Estimates, from a fitted model

Columns: ML-estimated band gap energy [eV]; ML-estimated mean atomic volume [Å³]
SrCs2GeS4 is 3.65, 31.1
SmCd3P3 is 0.89, 23.3
Ge0.1Sn0.9Bi2Te4 is 0.19, 32.4
Ga1.17Fe0.83O3 is 2.39, 10.34
BiTeAsO6 is 3.43, 14.10
Ba2YScSe5 is 1.89, 28.6
Sc0.2Al1.8O3 is 7.55, 8.96
Pb0.6Ba0.4HfO3 is 3.77, 14.39